orthorhombic As₂Li₂Si (No. 72), Si_Li defect, at the defect's most favorable μ limit / ML-r²SCAN with HSE06 band edges (remark: further charges may be stable) / E_form at the VBM (q = 0) 2.0 eV
orthorhombic H₂SSi (No. 38), H_Si defect, at the defect's most favorable μ limit / ML-r²SCAN+rVV10 with HSE06 band edges (remark: further charges may be stable) / E_form at the VBM (q = 0) 2.7 eV
orthorhombic BaCdSc₂Te₅ (No. 62), Ag_Cd defect, at the defect's most favorable μ limit / ML-r²SCAN+rVV10 with HSE06 band edges (remark: further charges may be stable) / E_form at the VBM (q = 0) 0.5 eV
monoclinic Ca₂O₆SrW (No. 12), Mn_W defect, at the defect's most favorable μ limit / ML-r²SCAN with HSE06 band edges (remark: further charges may be stable) / E_form at the VBM (q = 0) 2.0 eV
hexagonal OSW (No. 187), O_W defect, at the defect's most favorable μ limit / ML-r²SCAN+rVV10 with HSE06 band edges (remark: further charges may be stable) / E_form at the VBM (q = 0) 4.8 eV
monoclinic N₃Sr₂V (No. 15), Si_V defect, at the defect's most favorable μ limit / ML-r²SCAN with HSE06 band edges (remark: further charges may be stable) / E_form at the VBM (q = 0) 1.2 eV
Mg2SiO4 (Pnma), interstitial H, in the growth that favours it most / ML-r²SCAN with HSE06 band edges (remark: further charges may be stable) / E_form at the VBM (q = 0) 3.6 eV
triclinic Ag₂SSe₃SnSr (No. 1), Va_Se defect, at the defect's most favorable μ limit / ML-r²SCAN+rVV10 with HSE06 band edges (remark: further charges may be stable) / E_form at the VBM (q = 0) 1.2 eV
Hg2BeTe3 (Cmc21), N on Te's site, in the growth that favours it most / ML-r²SCAN+rVV10 with HSE06 band edges (remark: further charges may be stable) / E_form at the VBM (q = 0) 3.8 eV
trigonal BaNbO₆Sb (No. 163), K_Ba defect, at the defect's most favorable μ limit / ML-r²SCAN with HSE06 band edges (remark: further charges may be stable) / E_form at the VBM (q = 0) 2.1 eV
cubic HfNiSn (No. 216), Ag_Sn defect, at the defect's most favorable μ limit / ML-r²SCAN with HSE06 band edges (remark: further charges may be stable) / E_form at the VBM (q = 0) 2.4 eV
cubic BaSe (No. 225), S_Se defect, at the defect's most favorable μ limit / ML-r²SCAN+rVV10 with HSE06 band edges (remark: further charges may be stable) / E_form at the VBM (q = 0) 0.2 eV